Estimates, from a fitted model

Columns: ML-estimated Debye temperature [kelvin]; ML-estimated formation enthalpy [eV/atom]; ML-estimated highest Raman-active frequency [cm-1]; ML-estimated thermal conductivity κ [W/(cm K)]; ML-estimated fusion temperature [kelvin]
Mo5GeP2 | 440 -0.41 441 0.136 2001
AlSb2 | 250 -0.16 279 0.069 891
LaFe0.25Ga0.75AsO0.85 | 260 -1.9 475 0.0216 1533
NaLuRuS4 | 250 -1.3 390 0.0183 1268
InY2Au2 | 210 -0.8 176 0.125 1577
SrTe13 | 150 -0.19 157 0.0139 707
MgNa2SnS4 | 270 -1.2 382 0.0160 1129
Dy2BiS2 | 180 -1.8 295 0.125 1763
Lu13Gd | 180 -0.12 142 0.104 1758
F2 | 160 -0.22 1108 0.0233 78.0
PrCu1.97Ge1.03C | 350 -0.36 591 0.227 1518
Zr2Y2O7 (Fd-3m) | 580 -3.8 783 0.0218 2528
CaF5KZn | 350 -3.3 536 0.0199 1143
BiCuO2 | 240 -1.0 635 0.0206 1305
Tb6Hg(SiSe7)2 | 220 -1.5 410 0.0067 1440
BaCoPF | 330 -2.0 380 0.079 1455
Fe2.98Cr0.02Si | 500 -0.21 341 0.199 1627
Ta0.96B0.04 | 270 -0.06 318 0.287 2854
ZnInAlTe4 | 200 -0.54 311 0.0189 1175
ZrSi0.97Ge0.03O4 | 720 -3.5 1000 0.113 2147
Mg(CrGe)6 | 460 -0.13 326 0.0267 1306
GdCaNiO4 | 430 -2.7 629 0.0403 1810
CeIn4Cu3O12 | 430 -1.8 653 0.0373 1561
KPd2Si (Fm-3m) | 190 -0.42 393 0.304 1122
Rh0.38Os0.62 | 450 0.01 230 0.85 2667
PrAlSn | 340 -0.69 297 0.0298 1606
RbNi2S2 | 230 -0.74 367 0.0412 1243
La7Pt3 | 160 -0.80 143 0.0087 1340
Ca2P2Mn3O2 (I4/mmm) | 360 -1.7 508 0.0317 1619
Tm3Cu4Ga4 | 310 -0.52 240 0.238 1306
Hf0.98Zr0.02N0.56 | 350 -1.5 533 0.171 2788
Ce0.92Ho0.08 | 140 -0.09 189 0.076 839